Crystal & Space group & Case & Method & Remark & Result \\
\hline
C2/m As2Te3(001) on I-4 Cu2ZnSnS4(100) & - & - & ML-r²SCAN+rVV10 with HSE06 band edges & - & valence band lineup (film measured from the substrate) 0.8 eV \\
Ca2S2Sb & P4/mbm & - & ML-HSE06 hybrid DFT & - & predicted bandgap 0.0 eV \\
GaSb/In0.4375Al0.375Ga0.1875As heterojunction grown on GaAs(001) & - & - & ML-HSE06 with spin–orbit coupling & this method failed a lab check & conduction band lineup (second layer measured from the first layer) -0.2 eV \\
In4ScN3 & P63/mmc & (10-10) surface & ML-r2SCAN meta-GGA & - & E_vac − EF 3.8 eV \\
Ba2MgSi2O7 & C2/c & (100) surface & ML-r2SCAN meta-GGA & - & surface formation energy 0.9 J m⁻² \\
orthorhombic Pb2Tb2O5 & Pbam, no. 55 & - & ML-r2SCAN meta-GGA & - & compression modulus 61 GPa \\
MoN(11-20) (P63mc) on Cu3Sn(100) (Pmmn), fit 2 & - & - & ML-r²SCAN+rVV10 & this method failed a lab check & W_sep 2.5 J m⁻² \\
orthorhombic LaPrSi2O7 & Pmn21, no. 31 & - & ML-r2SCAN meta-GGA & - & compression modulus 109 GPa \\
crystalline PtWC2 on amorphous HfO2 & - & - & ML-r2SCAN meta-GGA & a learned potential made the glass & unrelaxed work of separation 1.7 J m⁻² \\
crystalline Cu on a-SiO2 & - & - & ML-r2SCAN meta-GGA & a learned potential made the glass; this method failed a lab check & WF_eff 4.3 eV \\
K3Sb & Fm-3m & Te on Sb's site & ML-HSE06 hybrid DFT & further charges may be stable & ε(+1/0) − Ev 1.5 eV \\
PbScAlSe4 & P-1 & - & ML-r2SCAN meta-GGA & - & compression modulus 37 GPa \\
C10H21Cl2Bi3OPt & P-1 & - & ML-r²SCAN+rVV10 & - & CBM effective mass 2.1 m₀ \\
tetragonal Ag2BeSiS4 & I-4, no. 82 & Be(Si) & ML-HSE06 hybrid DFT & further charges may be stable & ε(0/-1) − Ev 0.6 eV \\
a-Ta0.56Ge0.44Ox & - & - & ML-r²SCAN+rVV10 & a learned potential made the glass & E-modulus 75 GPa \\
hexagonal Na6AlAs3 & P63/m, no. 176 & - & ML-r2SCAN meta-GGA & - & compression modulus 26 GPa \\
Ni2TaSn & Fm-3m & (110) surface & ML-r2SCAN meta-GGA & - & E_vac − EF 4.7 eV \\
ScSi in contact with AlGaN2(0001) & - & - & ML-r²SCAN with HSE06 band edges & this method failed a lab check & electron barrier height 0.8 eV \\
quartz-structured SiO2(0001) covered by Pb(001) & - & - & ML-r²SCAN+rVV10 with HSE06 band edges & - & electron barrier height 1.8 eV \\
triclinic C5H6ClNO5 & P1, no. 1 & - & ML-r²SCAN+rVV10 & - & mh 7 m₀ \\
tetragonal HfMg4In2Ga3 & I4/mmm, no. 139 & - & ML-r2SCAN meta-GGA & - & plasma frequency 5.1 eV \\
amorphous boron silicon oxynitride (B0.54Si0.46O0.692N0.692) & - & - & ML-r²SCAN+rVV10 & a learned potential made the glass & E-modulus 103 GPa \\
SrPt8 & C2/m & - & ML-r2SCAN meta-GGA & - & formation energy from the elements -0.3 eV per atom \\
amorphous Y67Ta19S14 oxide & - & - & ML-r²SCAN with HSE06's shift & a learned potential made the glass; this method failed a lab check & predicted Tauc gap 5.2 eV \\